B(C) in SiC [P3m1] (defect formation energy minimized over growth conditions) was studied in ML-r2SCAN with HSE06 band edges (remark: further charges may be stable), where its formation energy with the Fermi level at midgap equals 1.5 eV. Within ML-DFT (r2SCAN), La2YPt2 [C2/m] is found to have a ħω_p of 2.5 eV. the WGe2/GaN(000-1) metal-semiconductor junction was studied in ML-r2SCAN with HSE06 band edges (remark: this method failed a lab check), where its electron injection barrier equals 0.5 eV. Within ML-r2SCAN on a learned potential's paths, Ca migration by the interstitial mechanism in Ca2Si [Pnma] (path: the easiest) is found to have a migration energy barrier of 0.2 eV. Within ML-DFT (r2SCAN), a Re3Zn gate on ZrO2 (remark: a learned potential made the glass; this method failed a lab check) is found to have a WF_eff of 4.1 eV. the P0.7Sc0.3O2.2/4H-SiC insulator-semiconductor interface was studied in ML-r2SCAN with hybrid band edges (remark: a learned potential made the glass; this method failed a lab check), where its ΔE_c (insulator relative to the semiconductor) equals 3.6 eV. the FeNi/AlN(0001) metal-semiconductor junction was studied in ML-DFT (r2SCAN), where its interfacial energy γ equals 3.5 J/m^2. Within an ML model of a dielectric-dependent hybrid with spin–orbit coupling, the AgTa0.25Sb0.75O3/BaSnO3 heterojunction, strained to SrTiO3 (001) (remark: this method failed a lab check) is found to have a conduction band offset of the second layer with respect to the first layer of 0.6 eV. The (010) surface of P2S3 [Pmn21] was studied in ML-r2SCAN+rVV10, where its surface energy γ equals 0.1 J/m^2. Within ML-r2SCAN+rVV10 with HSE06 band edges, monolayer MoTe2 on TaSe2 (remark: this method failed a lab check) is found to have an electron injection barrier of 1.4 eV. Within ML-r2SCAN+rVV10, ordered Cs0.5K0.5GaCl4 [R-3] is found to have a hole eff. mass of 12 m₀. C on N's site in GdY2N3 [P-3m1] was studied in ML-hybrid DFT (HSE06) (remark: further charges may be stable), where its ε(0/-1) − E_v equals 0.7 eV. Within ML-DFT (r2SCAN), Gd and Mo on each other's sites in Gd6MoO12 [R-3] (charge: 0) is found to have an antisite pair formation energy (nearby sites) of 1.4 eV. Within ML-DFT (r2SCAN), Rh3Al2 [Immm] is found to have a ħω_p of 4.9 eV. Within ML-DFT (r2SCAN), LiSi2Sn (10-2) [P21] is found to have a surface energy γ of 0.7 J/m^2. YPaN2Se [I4mm] was studied in ML-DFT (r2SCAN), where its hole eff. mass equals 0.7 m₀.